Output of a DFT surrogate (not simulated directly):

Ca₂GeSe₄ (space group Ama2) by ML-GW (G0W0 from r²SCAN) => estimated energy band gap 3.30 eV
BaHgSe (space group P6₃/mmc) by ML-DD-r²SCANH with spin-orbit coupling => estimated energy band gap 1.10 eV